Estimated by a model fitted to DFT

NbGa₃ (001) (I4/mmm)/Au (100) (Fm3̄m) was studied in ML-r2SCAN+rVV10, where its separation work equals 2.76 J m-2. PdTe₂ (0001) (P3̄m1)/Ba₂PCl (0001) (R3̄m) was studied in ML-r2SCAN+rVV10 (remark: this method failed a lab check: work of separation), where its separation work equals 0.26 J m-2. PdSi (011) (Pnma)/Gd₂BiO₂ (101) (I4/mmm) was studied in ML-r2SCAN+rVV10, where its separation work equals 1.59 J m-2. Within ML-r2SCAN+rVV10, R-3m LiCoO2(10-14) on F-43m HfPdSn(100) is found to have a separation work of 1.47 J m-2. Within ML-r2SCAN+rVV10, P42/mnm V8N(100) on Fm-3m ThSe(100) is found to have a separation work of 2.55 J m-2. NbGe₂ (101̄0) (P6₂22)/NbPd₃ (001) (I4/mmm) was studied in ML-r2SCAN+rVV10, where its separation work equals 3.69 J m-2. FeRh (100) (Pm3̄m)/Rb₂TeCl₆ (111) (Fm3̄m) was studied in ML-r2SCAN+rVV10 (remark: this method failed a lab check: work of separation), where its separation work equals 1.88 J m-2. Co₂Si (001) (Pnma)/ScNbO₄ (010) (P2/c) was studied in ML-r2SCAN+rVV10 (remark: this method failed a lab check: work of separation), where its separation work equals 1.03 J m-2. RuO₂ (100) (P4₂/mnm)/Cu₂SnTe₃ (121) (Imm2) was studied in ML-r2SCAN+rVV10, where its separation work equals 0.94 J m-2. ThRh₃ (100) (Pm3̄m)/Co₂Si (001) (Pnma) was studied in ML-r2SCAN+rVV10, where its separation work equals 4.43 J m-2. Within ML-r2SCAN+rVV10, TaNi₃ (010) (Pmmn)/Na₂Te (110) (Fm3̄m) (remark: this method failed a lab check: work of separation) is found to have a separation work of 1.4 J m-2. Within ML-r2SCAN+rVV10, the B-ended ReB₂ (0001) (rhenium diboride type)–Cr (110) interface (remark: this method has passed no lab check, and failed one on pairs that react) is found to have an ideal work of separation (W_sep) of 4.43 J m-2. LaTe (100) (Fm3̄m)/KN₃ (112) (I4/mcm) was studied in ML-r2SCAN+rVV10 (remark: this method failed a lab check: work of separation), where its separation work equals 0.64 J m-2. Fm-3m CoSi2(110) on Pnnm CrB4(101) was studied in ML-r2SCAN+rVV10, where its separation work equals 3.28 J m-2. Within ML-r2SCAN+rVV10, ZrTe₂ (0001) (P3̄m1)/Ir₂Si (001) (Pnma) is found to have a separation work of 0.99 J m-2. Within ML-r2SCAN+rVV10, I41/amd Mg2NF(101) on P63/mmc MnTe(0001) is found to have a separation work of 0.47 J m-2. WB (001) (I4₁/amd)/Yb₃Si₅ (101̄1) (P6̄2m) was studied in ML-r2SCAN+rVV10, where its separation work equals 2.47 J m-2. LiPd (101̄1) (P6̄m2)/LuPd (111) (Pm3̄m) was studied in ML-r2SCAN+rVV10, where its separation work equals 2.5 J m-2. R-3 In6WO12(0001) on P63/mmc MoTe2(0001) was studied in ML-r2SCAN+rVV10, where its separation work equals 0.44 J m-2. Cmcm ZrSi2(021) on Pm-3m VIr3(110) was studied in ML-r2SCAN+rVV10, where its separation work equals 4.69 J m-2. the HfO₂ (001) (tetragonal zirconia structure)–Al₃Sc (111) interface was studied in ML-r2SCAN+rVV10 (remark: this method failed a lab check: a work of adhesion's change between two substrates), where its ideal work of separation (W_sep) equals 1.27 J m-2. Within ML-r2SCAN+rVV10, TbHg (111) (Pm3̄m)/CaCd₂As₂ (0001) (P3̄m1) (remark: this method failed a lab check: work of separation) is found to have a separation work of 1.64 J m-2. Within ML-r2SCAN+rVV10, V₆Si₅ (010) (Ibam)/Co₂Si (001) (Pnma) is found to have a separation work of 4.83 J m-2. the MgWO₄ (010) (wolframite type)–TiN (001) interface was studied in ML-r2SCAN+rVV10 (remark: this method failed a lab check: a work of adhesion's change between two substrates), where its ideal work of separation (W_sep) equals 0.75 J m-2. Within ML-r2SCAN+rVV10, TaS₃ (102̄) (P2₁/m)/Fe (111) (Im3̄m) is found to have a separation work of 2.33 J m-2. Pnma IrGe(001) on I-42d CuInSe2(103) was studied in ML-r2SCAN+rVV10 (remark: this method failed a lab check: work of separation), where its separation work equals 1.51 J m-2. MgSiN₂ (100) (Pna2₁)/BiVO₄ (111̄) (C2/c) was studied in ML-r2SCAN+rVV10, where its separation work equals 1.87 J m-2. the Mo₂C (111) (ζ-Fe2N type)–Cd (0001) interface was studied in ML-r2SCAN+rVV10 (remark: this method has passed no lab check, and failed one on pairs that react), where its ideal work of separation (W_sep) equals 2.21 J m-2. P-4m2 InGaP2(100) [zincblende (110)] on Pnnm FeSe2(101) was studied in ML-r2SCAN+rVV10, where its separation work equals 0.88 J m-2. Within ML-r2SCAN+rVV10, NbIr₃ (110) (Pm3̄m)/YGe₃ (010) (Cmcm) is found to have a separation work of 4.86 J m-2. Within ML-r2SCAN+rVV10, R-3m CuAlO2(01-12) on F-43m InP(100) is found to have a separation work of 0.81 J m-2. Within ML-r2SCAN+rVV10, IrO₂ (110) (P4₂/mnm)/HfSe₃ (001) (P2₁/m) (remark: this method failed a lab check: work of separation) is found to have a separation work of 0.7 J m-2.